* monoclinic BiCeNa₂S₄ [No. 10], neutral vacancy on the Bi sublattice, at the Bi-rich extreme: ML-r2SCAN+rVV10 energy of formation 1.71 eV
* triclinic C₁₃H₁₇ClN₄O [No. 2]: ML-DFT-HSE06 formation energy -0.15 eV atom⁻¹
* 73.4SiO₂–19.6Al₂O₃–7P₂O₅ glass (mol%): ML-r2SCAN+rVV10 (remark: a learned potential made the glass) gravimetric density 2.36 g cm⁻³
* tetragonal InPd₈ [No. 139]: ML-DFT-r2SCAN formation energy -0.22 eV atom⁻¹
* YRh2PdB [Amm2]: ML-DFT-r2SCAN elastic shear modulus 68 GPa
* (101̄1) rhombohedral S₈Sc₃ surface [No. 148]: ML-RPBE O adsorption energy (RPBE) 0.86 eV
* Cu2CdSiTe2S2 [Fmm2], Sb on Te's site: ML-r2SCAN with HSE06 band edges (remark: further charges may be stable) (0/1-) CTL above the VBM 0.51 eV
* Y2CuInSe4 [Cmcm]: ML-r2SCAN+rVV10 me* 0.64 mₑ
* RbAlTe2 [C2/c], (111) surface: ML-DFT-r2SCAN E_surf 0.20 J/m²
* orthorhombic GaInO₇Si₂ [No. 36]: ML-r2SCAN, quasi-harmonic to first order direction-averaged linear expansion coefficient αL(300 K) computed with the r2SCAN functional 3.5 ppm/K
* 66.7HfO₂–33.3Nb₂O₅ glass (mol%): ML-r2SCAN with HSE06's shift (remark: a learned potential made the glass; this method failed a lab check) predicted Tauc gap 4.30 eV
* Er on ZnO(0001): ML-DFT-r2SCAN specific interface energy γi -7.10 J/m²
* MgSe₀.₀₆₂₅S₀.₉₃₇₅/GaP₀.₇₅As₀.₂₅ heterojunction on GaAs(001): ML-HSE06+SOC (remark: this method failed a lab check) barrier height for holes going from MgS₀.₉₃₇₅Se₀.₀₆₂₅ to GaAs₀.₂₅P₀.₇₅ -2.15 eV
* hexagonal TaS₂(0001) on an orthorhombic As₂O₅(100) substrate: ML-r2SCAN+rVV10 with HSE06 band edges (remark: this method failed a lab check) Schottky barrier to the conduction band 0.34 eV
* U3Cr2 [P4/mbm]: ML-DFT-r2SCAN formation energy 0.19 eV atom⁻¹
* trigonal Al₉Pd₁₄SrY₆Zn₁₅ [No. 164]: ML-DFT-r2SCAN predicted energy band gap 0.00 eV
* Ir₂Si/ZnSe(001) metal-semiconductor junction: ML-DFT-r2SCAN specific interface energy γi 1.36 J/m²
* VW12Si23 [P1], (12-3) surface: ML-DFT-r2SCAN E_surf 2.18 J/m²
* orthorhombic AsCuInO₅ [No. 62], Cu–In antisite pair, charge: 0: ML-DFT-r2SCAN total energy change on exchanging the positions of two nearby atoms 1.10 eV
* BaNd6Th3AlPt8 [C2/m]: ML-DFT-r2SCAN (remark: 4f levels left out) predicted energy band gap 0.00 eV
* monoclinic MgN₆Ta₂Ti₂ [No. 5]: ML-DFT-r2SCAN elastic shear modulus 162 GPa
* amorphous SiO₂/HfO₂ with a mixed-oxide dipole layer (75% Ga, 25% U): ML-DFT-r2SCAN (remark: a learned potential made the glass; this method failed a lab check; the HfO2 is largely crystalline) Vt shift 0.070 V
* Ra2SrTeO6 [R-3]: ML-DFT-r2SCAN orientation-averaged linear expansion coefficient α(300 K) 9.7 ppm/K
* (112) tetragonal AsEr₂O₁₂SmTa₂ surface [No. 88]: ML-DFT-r2SCAN E_surf 1.36 J/m²